Estimates for ideal, clean interfaces

compound, method, remark, result
Ti2GaC(0001) (P63/mmc) grown on K2Se3(010) (Cmc21), surrogate r²SCAN+rVV10, this method failed a lab check: work of separation, work per unit area to separate the interface into two free surfaces 3.55 J/m²
Nb3B2(111) (P4/mbm) grown on YRh2(111) (Fd-3m), surrogate r²SCAN+rVV10, -, work per unit area to separate the interface into two free surfaces 3.88 J/m²
Y(0001) on YF3(111) (β-YF3 structure), surrogate r²SCAN+rVV10, this method failed a lab check: a work of adhesion's change between two substrates, reversible work per unit area to separate the interface into two free surfaces 1.21 J/m²
Pmmn Cu3Sn(001) on Fm-3m SrF2(110), surrogate r²SCAN+rVV10, this method failed a lab check: work of separation, work per unit area to separate the interface into two free surfaces 0.34 J/m²
YMg(110) (Pm-3m) grown on Ni(100) (Fm-3m), surrogate r²SCAN+rVV10, -, work per unit area to separate the interface into two free surfaces 3.61 J/m²
FeNi(001) (P4/mmm) grown on NdS2(010) (P21/c), surrogate r²SCAN+rVV10, this method failed a lab check: work of separation, work per unit area to separate the interface into two free surfaces 1.93 J/m²
PdSb2(100) (Pa-3) grown on LuNiSb(100) (F-43m), surrogate r²SCAN+rVV10, this method failed a lab check: work of separation, work per unit area to separate the interface into two free surfaces 1.78 J/m²
Gd2BiO2(001) (I4/mmm) grown on LaGa2(0001) (P6/mmm), surrogate r²SCAN+rVV10, -, work per unit area to separate the interface into two free surfaces 2.51 J/m²
IrAs3(110) (Im-3) grown on AlInAs2(112) (P-4m2) [zincblende (110)], surrogate r²SCAN+rVV10, -, work per unit area to separate the interface into two free surfaces 1.38 J/m²
TbMg(111) (Pm-3m) grown on ThTe(110) (Pm-3m), surrogate r²SCAN+rVV10, -, work per unit area to separate the interface into two free surfaces 1.64 J/m²
BaMoO3(110) (Pm-3m) grown on CaSnO3(001) (Pnma), surrogate r²SCAN+rVV10, this method failed a lab check: work of separation, work per unit area to separate the interface into two free surfaces 2.94 J/m²
Pm-3m TiRe(100) on I-42d CuAlSe2(110), surrogate r²SCAN+rVV10, this method failed a lab check: work of separation, work per unit area to separate the interface into two free surfaces 2.51 J/m²
IrSi(101) (Pnma) grown on LaBi(100) (Fm-3m), surrogate r²SCAN+rVV10, -, work per unit area to separate the interface into two free surfaces 1.71 J/m²
P-31m Ta2N(10-10) on Pnma GeSe(100), surrogate r²SCAN+rVV10, this method failed a lab check: work of separation, work per unit area to separate the interface into two free surfaces 2.32 J/m²
Ta2N(11-2-1) (P-31m) grown on K2HgO2(110) (I4/mmm), surrogate r²SCAN+rVV10, this method failed a lab check: work of separation, work per unit area to separate the interface into two free surfaces 2.25 J/m²
Ti(0001) (P63/mmc) grown on B(10-11) (R-3m), surrogate r²SCAN+rVV10, this method failed a lab check: work of separation, work per unit area to separate the interface into two free surfaces 5.81 J/m²